Surrogate-model predictions

tungstenite (WS2) (P63/mmc), Si on W's site next to interstitial N by ML-estimated HSE06 (remark: shallow levels aren't counted) → ε(0/-1) referenced to the valence band edge 0.37 eV
ZnS (F-43m), Si_int carrying total charge +2, zinc-blende by ML-estimated r2SCAN → migration barrier 1.11 eV